Estimated by a model fitted to DFT

Calculations on the Co interstitial and Be at a site normally held by Si on neighbouring sites in 4H-SiC with ML-estimated HSE06 yield a pair binding energy (Be_Si(-2) + Co_i(+1) → Be_Si–Co_i(-1)) of 2.14 eV. With ML-HSE06, we obtain for interstitial H next to interstitial K in rhombohedral LaAlO3 (remark: shallow levels aren't counted) a +2/0 level, VBM-referenced of 4.07 eV. With ML-HSE06, we obtain for S substituting for O next to Mg on the Sn sublattice in rutile SnO2 (remark: shallow levels aren't counted) a transition level above valence band (+5/+4) of 0.51 eV. Calculations on a single Mn interstitial paired with Ti at a site normally held by Mo at nearest-neighbour distance in 2H-MoS2 [P63/mmc] with surrogate HSE06 (remark: shallow levels aren't counted) yield a thermodynamic charge transition level (+1/0) from the valence band of 0.06 eV. Calculations on Ga on N's site next to interstitial Li in bulk hexagonal BN with ML-predicted HSE06 yield a binding energy, neutral complex from neutral partners of 3.64 eV. Calculations on Mg on Zr's site next to interstitial Na in monoclinic ZrO2 [P21/c] with estimated HSE06 yield a binding energy (positive if they attract) (Mg_Zr(0) + Na_i(+1) → Mg_Zr–Na_i(+1)) of 0.53 eV. With estimated HSE06, we obtain for F replacing an O atom next to a Na_i interstitial in bixbyite In2O3 an energy released by the reaction F_O(+1) + Na_i(+1) → F_O–Na_i(+2) of -0.33 eV. With estimated HSE06, we obtain for substitutional C on the O sublattice next to Si substituting for Ti in antiferrodistortive SrTiO3 a binding energy with the Fermi level at the host's own trapped hole's level of 0.95 eV. Calculations on the +1 state of F interstitial in GaN (wurtzite) with ML-r2SCAN yield a migration enthalpy of 1.72 eV. With estimated HSE06, we obtain for the Ca_Hf-Ni_i complex in HfO2 [Pca21] a neutral binding energy of 4.6 eV. Calculations on a nearest-neighbor pair of Mg in place of one Al atom and Be substituting for Al in α-Al2O3 with ML-predicted HSE06 (remark: shallow levels aren't counted) yield a 0/-1 level, VBM-referenced of 1.35 eV. Calculations on a complex of Mg substituting for W and Mo replacing a W atom in 2H-WS2 with ML-HSE06 (remark: shallow levels aren't counted) yield a thermodynamic charge transition level (0/-1) from the valence band of 0.31 eV. With ML-predicted HSE06, we obtain for Te replacing an O atom paired with Zn in place of one Sn atom in litharge-type SnO a binding energy (positive if they attract) (Te_O(0) + Zn_Sn(0) → Te_O–Zn_Sn(0)) of 0.5 eV. With ML-HSE06, we obtain for As on Ge's site next to Mg on Ge's site in germanium a binding energy at E_F = the conduction band's bottom of 1.02 eV. With ML-predicted r2SCAN, we obtain for Te hopping via vacancies in TiC [Fm-3m] (rock-salt, on C's site, paired with a vacancy of C) a migration barrier of 5.49 eV. With ML-predicted HSE06, we obtain for Sn on Zr's site next to Ti on Si's site in zircon (ZrSiO4) a binding energy (positive if they attract) (Sn_Zr(-2) + Ti_Si(0) → Sn_Zr–Ti_Si(-2)) of 0.42 eV.